Estimates, from a fitted model

ML-estimated in-plane lattice constant [nm]
Ag0.94Ti0.06Pt3 (Pm-3m, No. 221) = 0.4141
EuCo1.43Ni0.57As2 (I4/mmm, No. 139) = 0.4001
Er2SiNi (F-43m, No. 216) = 0.756
Lu0.9Sc0.1FeO3 (P63cm, No. 185) = 0.679
ErFe3In4S12 (R32, No. 155) = 1.053
AlO13 (Fm-3c) = 0.972
Ta0.92As0.95P0.05 (I41md, No. 109) = 0.3495
ErCuBi2 (P4/nmm, No. 129) = 0.4292
perovskite MgCoH3 = 0.3630
NaMnSb0.3Sn0.7 (P4/nmm) = 0.4717
Y2NiPtO6 (R-3c) = 0.6266
Co1.6Sb3Ru0.4 (P4132, No. 213) = 0.786
La4Ir0.94Mo0.06Cd (F-43m) = 1.516
Tm6CoTe2 (P-62m, No. 189) = 0.846
CsTeO3 (R3c, No. 161) = 0.752
In2HgO4 (R-3m) = 0.806